β-AlGa₀.₇₅In₀.₂₅O₃/β-AlGaO₃ grown on β-Al₁.₂₅Ga₀.₇₅O₃(010) by an ML model of a dielectric-dependent hybrid+SOC (remark: this method failed a lab check) => conduction band offset (β-AlGaO₃ relative to β-AlIn₀.₂₅Ga₀.₇₅O₃) 0.58 eV
α-Tl₂Te₂O₅, neutral V_Tl, in the thallium-rich limit by ML-r2SCAN+rVV10 => formation enthalpy 2.58 eV
CaSrHfZrO₆ (Pm, No. 6) by ML-DD-RSH-CAM with spin-orbit coupling => predicted E_gap 7.06 eV
Al₂O₃ with a crystalline NbIrC₂ overlayer, with 7 O/nm² at the interface by ML-r²SCAN (remark: a learned potential made the glass) => W_sep (unrelaxed) 1.84 J m-2
perovskite CaSnO₃(001) contacted by cubic Ir(100) by ML-r2SCAN+rVV10 with HSE06 band edges (remark: this method failed a lab check) => Schottky barrier height for electrons 0.97 eV
Pt₂CoZn(001) surface (P4/mmm, No. 123) by ML-r²SCAN => γ_surf 1.85 J m-2
Na₉In₄Cu₃Te₆S₆ (Ibam, No. 72) by ML-HSE06, on the structure from r2SCAN+rVV10 => optical dielectric constant ε∞ calculated with HSE06 5.61
MnCuAl (P4/nmm), (110) surface by ML-r²SCAN => ΔE_OH* (r2SCAN) -0.96 eV
Cd₀.₈₁₂₅Zn₀.₁₈₇₅Se/Cd₀.₅Mg₀.₅S₀.₃₁₂₅Se₀.₃₁₂₅Te₀.₃₇₅ grown on InP₀.₇₅Sb₀.₂₅(001) by ML-HSE06+SOC (remark: this method failed a lab check) => conduction band offset (Cd₀.₅Mg₀.₅S₀.₃₁₂₅Se₀.₃₁₂₅Te₀.₃₇₅ relative to Zn₀.₁₈₇₅Cd₀.₈₁₂₅Se) 0.61 eV
CdZn₄Se₅ (R3m, No. 160), Li_Cd by ML-r2SCAN with HSE06 band edges (remark: further charges may be stable) => charge-state transition level (1-/0) referenced to the VBM 0.14 eV
Al3Fe4OF19 (Cm) by ML-r2SCAN+U => electron effective mass m* 31 m₀
film of ferroelectric orthorhombic HfO₂(110) on rhombohedral GeSb₂Te₄(0001) by ML-r2SCAN+rVV10 with HSE06 band edges => valence band offset (HfO₂ relative to GeSb₂Te₄) -2.40 eV
tetragonal ZrO₂(100) contacted by cubic HfRu(110) by ML-r2SCAN+rVV10 with HSE06 band edges (remark: this method failed a lab check) => Schottky barrier height for electrons 1.17 eV
CoAl(110) on top of TaN-terminated TaN(112̄1) (ε-TaN structure) by ML-r2SCAN+rVV10 (remark: this method failed a lab check) => ideal work of separation (W_sep) 3.13 J m-2
Ge₀.₄₃₇₅Si₀.₅₆₂₅/Ge₀.₁₅₆₂₅Si₀.₈₄₃₇₅ grown on Si(001) by ML-HSE06+SOC (remark: this method failed a lab check) => valence band offset (Si₀.₅₆₂₅Ge₀.₄₃₇₅ relative to Si₀.₈₄₃₇₅Ge₀.₁₅₆₂₅) 0.29 eV
Sr₅Si₃/AlGaN₂(0001̄) interface by ML-r2SCAN with HSE06 band edges (remark: this method failed a lab check) => Schottky barrier height for electrons 2.50 eV